Rough figures, taken from calculations and perturbed at random

Q: What does approximate HSE06 give for F on O's site next to Sr on La's site in hexagonal La2O3 [P-3m1]?
A: The binding energy of the complex for ($\mathrm{F_{O}}$–$\mathrm{Sr_{La}}$)$^{0}$ formed from $\mathrm{F_{O}}^{1+}$ + $\mathrm{Sr_{La}}^{1-}$ (positive means attraction) is 0.43 eV.

Q: What does approximate HSE06 give for a Mg–Ti defect pair (MgHf–TiHf) in ordered Hf$_{0.5}$Zr$_{0.5}$O$_{2}$ [Pc, #7] (alloy in an ordered configuration) (remark: the host may rearrange around Mg_Hf–Ti_Hf(+2); the host may rearrange around Mg_Hf(+1); a lower state of Mg_Hf(+1) may be missing; the host may rearrange around Ti_Hf(+2))?
A: The binding energy of the complex for Fermi level at the host's own trapped hole's level (positive means attraction) is 0.17 eV.